Properties predicted by machine learning (not simulated directly):

Calculations on Fe12Pb16I3BrO32 (space group P4/mmm, No. 123) with ML-r2SCAN+U shifted to the HSE06 gap yield an efficiency of an ideal solar cell 0.5 μm thick by direct absorption of 11.7 %.

With ML-r2SCAN shifted to the HSE06 gap, we obtain for Ba3MgGe2 (space group P-1, No. 2) an efficiency of an ideal solar cell 0.5 μm thick by direct absorption of 9.0 %.